Formula  Space group  Case  Theory  Remark  Result
Na$_{2}$Se(111) [Fm$\bar{3}$m]/SnO$_{2}$(100) [P4$_{2}$/mnm], fit 3  -  -  ML-r²SCAN+rVV10  this method failed a lab check  work of separation 0.46 J m⁻²
Si$_{17.1}$Mg$_{15.9}$Al$_{3.6}$La$_{3.2}$O$_{60.2}$ glass  -  -  an ML model of a learned potential  -  mass density ρ$_{m}$ 3.03 g/cc
Tm$_{2}$Hf$_{4}$O$_{11}$(001) slab  C2/c, #15  -  ML-r2SCAN meta-GGA  4f levels left out  ionisation energy 6.72 eV
In$_{0.5}$Ga$_{0.5}$P/GaP interface, pseudomorphic on Al$_{0.375}$Ga$_{0.625}$As(001)  -  -  ML-HSE06+SOC  this method failed a lab check  valence band offset of In$_{0.5}$Ga$_{0.5}$P with respect to GaP -0.18 eV
Ca$_{3}$Ag$_{2}$  R$\bar{3}$, #148  -  ML-r²SCAN, quasi-harmonic to first order  -  mean linear thermal expansion coefficient at 300 K from r2SCAN 18.4 ×10⁻⁶ K⁻¹
R-3c Ni3C(10-14) on P42/nmc HfO2(100)  -  -  ML-r²SCAN+rVV10 with HSE06 band edges  this method failed a lab check  electron Schottky barrier 2.59 eV
GaP/In$_{0.125}$Ga$_{0.875}$As$_{0.75}$P$_{0.25}$ interface, pseudomorphic on Zn$_{0.875}$Cd$_{0.125}$S(001)  -  -  ML-HSE06+SOC  this method failed a lab check  valence band offset of GaP with respect to In$_{0.125}$Ga$_{0.875}$As$_{0.75}$P$_{0.25}$ -0.59 eV
Hg dissolved in Ni at 600 K  -  -  ML-r2SCAN meta-GGA  -  free energy change per solute atom on segregation from the bulk to grain boundaries -0.80 eV
B$_{2}$P$_{2}$H$_{7}$F$_{3}$  P1, #1  point defect Va$_\text{F}$  ML-HSE06 hybrid DFT  further charges may be stable  trap level E$_{t}$ − E$_{v}$ (+/0) 2.93 eV
KFeSe2  I-4m2  (110) surface  ML-r2SCAN meta-GGA  -  surface energy per unit area 0.31 J m⁻²
BaAgScTe$_{3}$  P2$_{1}$/m, #11  point defect Ba$_\text{Sc}$, in the growth that favours it most  ML-r²SCAN with HSE06 band edges  further charges may be stable  formation energy with the Fermi level at midgap 1.22 eV
NiZrAu2O4  C2/m  -  ML-r²SCAN+U  -  predicted band gap 1.37 eV
Ce$_{3}$ZnInGa$_{12}$Pd$_{3}$  P$\bar{4}$m2, #115  gallium vacancy migration, path: the easiest  ML-r²SCAN on a learned potential's paths  -  diffusion barrier 0.45 eV
Ag$_{4}$(SSe$_{4}$)Te  P2$_{1}$3, #198  point defect Va$_\text{Te}^{×}$, Te-rich  ML-r2SCAN meta-GGA  -  formation energy 1.25 eV
amorphous Te78Ta15La7 oxynitride with 45% N  -  -  ML-r2SCAN meta-GGA  a learned potential made the glass  low-frequency dielectric constant 23.5
amorphous Ca52Ba48 oxide  -  -  ML-r²SCAN+rVV10  a learned potential made the glass  material density 4.38 g/cc